Estimated by a model fitted to DFT

Formula; Symmetry; Case; Method; Remark; Result
zinc-blende Si0.5Ge0.5; F-43m, no. 216; complex formed by a silicon monovacancy and chromium in an interstitial position (V_Si–Cr_i), an ordered alloy; surrogate HSE06; -; E_bind (> 0 is attractive) for neutral defects 2.5 eV
monoclinic zirconia; P2_1/c, no. 14; complex formed by a scandium-for-zirconium substitution and a zirconium monovacancy (Sc_Zr–V_Zr); ML-estimated HSE06; -; E_bind (> 0 is attractive) for Sc_Zr (q = -1) + V_Zr (q = -1) → (Sc_Zr–V_Zr) (q = -2) 0.04 eV
HfO2; Pca21; Y on Hf's site next to interstitial F; ML-estimated HSE06; -; E_bind (> 0 is attractive) for Y_Hf (q = -1) + F_i (q = +1) → (Y_Hf–F_i) (q = 0) 0.88 eV
monoclinic IGZO (InGaZnO4); P2/m, no. 10; complex formed by a lithium-for-gallium substitution and a tin-for-gallium substitution (Li_Ga–Sn_Ga), an ordered alloy; surrogate HSE06; -; E_bind (> 0 is attractive) for neutral defects 2.81 eV
fluorite-type calcium fluoride; Fm-3m, no. 225; diffusion of the Te_F-V_F complex, -2 charge state; ML-estimated HSE06; -; migration barrier 3.24 eV
diamond-cubic germanium; -; complex formed by an yttrium substitutional and carbon in an interstitial position (Y_Ge–C_i); ML-estimated HSE06; -; E_bind (> 0 is attractive) for Y_Ge (q = -1) + C_i (q = +1) + h⁺ → (Y_Ge–C_i) (q = +1) 1 eV
monoclinic ordered Hf0.5Zr0.5O2; Pc, no. 7; complex formed by an arsenic-for-oxygen substitution and a cadmium-for-hafnium substitution (As_O–Cd_Hf), an ordered alloy; estimated HSE06; -; E_bind (> 0 is attractive) for As_O (q = +5) + Cd_Hf (q = 0) → (As_O–Cd_Hf) (q = +5) 3.79 eV
wurtzite GaN; P63mc; Fe on Ga's site next to Zr on Ga's site; estimated HSE06; -; E_bind (> 0 is attractive) for n-type limit, EF = Ec 0.71 eV
2H-tungsten disulfide; -; complex formed by an oxygen-for-sulfur substitution and a scandium-for-tungsten substitution (O_S–Sc_W); ML-estimated HSE06; -; E_bind (> 0 is attractive) for n-type limit, EF = Ec 0.54 eV
zinc-blende ZnTe; F-43m, no. 216; diffusion of the S_Te-V_Te complex, neutral; ML-predicted HSE06; -; migration barrier 1.99 eV
4H-silicon carbide; -; complex formed by an iodine-for-carbon substitution and nitrogen in an interstitial position (I_C–N_i); estimated HSE06; shallow levels aren't counted; acceptor level (1-/0) above Ev 3.09 eV
theta-alumina; C2/m, no. 12; complex formed by a magnesium-for-aluminum substitution and a niobium-for-aluminum substitution (Mg_Al–Nb_Al); ML-estimated HSE06; shallow levels aren't counted; acceptor level (1-/0) above Ev 4.85 eV
C; Fd-3m; Cl on C's site next to Mg on C's site; surrogate HSE06; -; E_bind (> 0 is attractive) for neutral defects 6.83 eV
Sc2O3; Ia-3; F migration by the vacancy mechanism, bixbyite, on O's site, paired with a vacancy of O, charge +3; ML-estimated r²SCAN; -; migration barrier 1.08 eV
alpha-quartz germanium dioxide; -; complex formed by a phosphorus-for-germanium substitution and a titanium-for-germanium substitution (P_Ge–Ti_Ge); ML-HSE06; -; E_bind (> 0 is attractive) for n-type limit, EF = Ec 0.81 eV
HfSiO4; I41/amd; Cu on Hf's site next to N on O's site; surrogate HSE06; -; E_bind (> 0 is attractive) for Cu_Hf (q = -1) + N_O (q = +2) → (Cu_Hf–N_O) (q = +1) 3.75 eV
wurtzite zinc oxide; P6_3mc, no. 186; complex formed by a tin-for-zinc substitution and a strontium-for-zinc substitution (Sn_Zn–Sr_Zn); ML-estimated HSE06; -; E_bind (> 0 is attractive) for Sn_Zn (q = +1) + Sr_Zn (q = 0) → (Sn_Zn–Sr_Zn) (q = +1) -0.03 eV
diamond cubic silicon; Fd-3m, no. 227; complex formed by a silver substitutional and an antimony substitutional (Ag_Si–Sb_Si); surrogate HSE06; -; E_bind (> 0 is attractive) for Ag_Si (q = -2) + Sb_Si (q = +1) → (Ag_Si–Sb_Si) (q = -1) 1.09 eV
wurtzite aluminum nitride; P6_3mc, no. 186; migration of the magnesium interstitial, neutral; estimated r²SCAN; -; migration barrier 1.45 eV
cubic yttrium oxide; -; complex formed by a carbon-for-yttrium substitution and a fluorine-for-oxygen substitution (C_Y–F_O); ML-HSE06; shallow levels aren't counted; triple donor level (2+/3+) above Ev 0.42 eV
monoclinic gallium oxide; -; complex formed by a lithium-for-gallium substitution and nickel in an interstitial position (Li_Ga–Ni_i); surrogate HSE06; shallow levels aren't counted; acceptor level (1-/0) above Ev 3.65 eV
h-boron nitride; P6_3/mmc, no. 194; complex formed by a beryllium-for-boron substitution and a bromine-for-nitrogen substitution (Be_B–Br_N); ML-predicted HSE06; -; E_bind (> 0 is attractive) for Be_B (q = -1) + Br_N (q = +2) → (Be_B–Br_N) (q = +1) 3.14 eV
wurtzite BeO; P63mc; Y on Be's site next to interstitial O; estimated HSE06; -; E_bind (> 0 is attractive) for n-type limit, EF = Ec 2.34 eV
zinc-blende GaP; F-43m; Zn on Ga's site next to interstitial N; ML-estimated HSE06; shallow levels aren't counted; acceptor level (1-/0) above Ev 0.97 eV